Estimates for ideal, clean interfaces

{"formula": "YPt2(111)/BiOCl(001)", "xc": "ML-estimated r2SCAN+rVV10", "remark": "this method failed a lab check: work of separation", "interfacial work of separation [J/m²]": 1.13}
{"formula": "YMg(100)/Cu2CdSiTe4(001)", "xc": "ML-estimated r2SCAN+rVV10", "remark": "this method failed a lab check: work of separation", "interfacial work of separation [J/m²]": 2.4}
{"formula": "Si(110)/CaNb2O6(100)", "xc": "ML-estimated r2SCAN+rVV10", "interfacial work of separation [J/m²]": 0.48}
{"formula": "C2/m Ni3Sn4(20-1) on P-421c Pd4Se(001)", "xc": "ML-estimated r2SCAN+rVV10", "interfacial work of separation [J/m²]": 3.27}
{"formula": "Ag3Sn(100)/GdScO3(001)", "xc": "ML-estimated r2SCAN+rVV10", "remark": "this method failed a lab check: work of separation", "interfacial work of separation [J/m²]": 0.92}
{"formula": "P63/mmc C(0001) on R-3m CsICl2(10-11)", "xc": "ML-estimated r2SCAN+rVV10", "remark": "this method failed a lab check: work of separation", "interfacial work of separation [J/m²]": 0.25}
{"formula": "Ge(110)/Sr3Ti2O7(001)", "xc": "ML-estimated r2SCAN+rVV10", "interfacial work of separation [J/m²]": 0.77}
{"formula": "BaNiO3(10-10)/ScPO4(110)", "xc": "ML-estimated r2SCAN+rVV10", "interfacial work of separation [J/m²]": 0.51}
{"formula": "R-3c Ga2O3(0001) on Fm-3m BaF2(111)", "xc": "ML-estimated r2SCAN+rVV10", "interfacial work of separation [J/m²]": 0.86}
{"formula": "SiTe2(0001)/SrSe(100)", "xc": "ML-estimated r2SCAN+rVV10", "remark": "this method failed a lab check: work of separation", "interfacial work of separation [J/m²]": 0.33}
{"formula": "V3Sb(110)/CuInSe2(110)", "xc": "ML-estimated r2SCAN+rVV10", "remark": "this method failed a lab check: work of separation", "interfacial work of separation [J/m²]": 2.97}
{"formula": "Fd-3m LuIr2(111) on P63/mmc Ta3AlC2(0001)", "xc": "ML-estimated r2SCAN+rVV10", "interfacial work of separation [J/m²]": 5.82}
{"formula": "Mg(0001) on Pb-ended PbTiO3(100) (tetragonal perovskite structure)", "xc": "ML-estimated r2SCAN+rVV10", "remark": "this method failed a lab check: a work of adhesion's change between two substrates", "interfacial work of separation [J/m²]": 0.65}
{"formula": "P63/mmc Nb2GaC(10-10) on Pm-3m RbCaF3(110)", "xc": "ML-estimated r2SCAN+rVV10", "remark": "this method failed a lab check: work of separation", "interfacial work of separation [J/m²]": 0.64}
{"formula": "film of TiAl(101) on MoN-terminated MoN(11−20) (δ-MoN structure)", "xc": "ML-estimated r2SCAN+rVV10", "remark": "this method has passed no lab check, and failed one on pairs that react", "interfacial work of separation [J/m²]": 4.23}
{"formula": "AuSn(10-10)/NbRu(101)", "xc": "ML-estimated r2SCAN+rVV10", "interfacial work of separation [J/m²]": 2.69}
{"formula": "WSi2(001)/YNi2(100)", "xc": "ML-estimated r2SCAN+rVV10", "interfacial work of separation [J/m²]": 3.99}
{"formula": "Zr5Te4(100)/Ni3B(011)", "xc": "ML-estimated r2SCAN+rVV10", "interfacial work of separation [J/m²]": 2.45}
{"formula": "P-3m1 MgCl2(0001) on F-43m SiC(100)", "xc": "ML-estimated r2SCAN+rVV10", "interfacial work of separation [J/m²]": 0.25}
{"formula": "fcc Co(100)/Ag2BaSnS4(001)", "xc": "ML-estimated r2SCAN+rVV10", "remark": "this method failed a lab check: work of separation", "interfacial work of separation [J/m²]": 2.12}
{"formula": "film of Co(0001) on MgSiN2(100) (β-NaFeO2 structure)", "xc": "ML-estimated r2SCAN+rVV10", "remark": "this method failed its lab check", "interfacial work of separation [J/m²]": 2.37}
{"formula": "film of Pt(111) on CaO(110) (rock salt structure)", "xc": "ML-estimated r2SCAN+rVV10", "remark": "this method failed a lab check: a work of adhesion's change between two substrates", "interfacial work of separation [J/m²]": 1.85}
{"formula": "TaAs2(20-1)/NiGe(001)", "xc": "ML-estimated r2SCAN+rVV10", "interfacial work of separation [J/m²]": 1.95}
{"formula": "Ir(111)/CuTe(001)", "xc": "ML-estimated r2SCAN+rVV10", "interfacial work of separation [J/m²]": 1.55}
{"formula": "I-43d Y2C3(100) on Pnma LaAsTe(001)", "xc": "ML-estimated r2SCAN+rVV10", "remark": "this method failed a lab check: work of separation", "interfacial work of separation [J/m²]": 1.74}
{"formula": "V2B3(010)/cubic HfO2(111)", "xc": "ML-estimated r2SCAN+rVV10", "remark": "this method failed a lab check: work of separation", "interfacial work of separation [J/m²]": 2.31}
{"formula": "Ta2Ni(101)/AuZn(100)", "xc": "ML-estimated r2SCAN+rVV10", "interfacial work of separation [J/m²]": 3.96}
{"formula": "HfN(100)/Bi2GeTe4(0001)", "xc": "ML-estimated r2SCAN+rVV10", "remark": "this method failed a lab check: work of separation", "interfacial work of separation [J/m²]": 1.12}
{"formula": "Ni2B(211)/VN(100)", "xc": "ML-estimated r2SCAN+rVV10", "interfacial work of separation [J/m²]": 2.44}
{"formula": "Fd-3m LaRh2(100) on I4/mmm TiH2(101)", "xc": "ML-estimated r2SCAN+rVV10", "interfacial work of separation [J/m²]": 2.61}
{"formula": "Ag2ZnSiS4(010)/Er2O2Se(0001)", "xc": "ML-estimated r2SCAN+rVV10", "interfacial work of separation [J/m²]": 0.78}
{"formula": "Im-3m V(110) on Pnma YAlO3(001)", "xc": "ML-estimated r2SCAN+rVV10", "remark": "this method failed a lab check: work of separation", "interfacial work of separation [J/m²]": 2.34}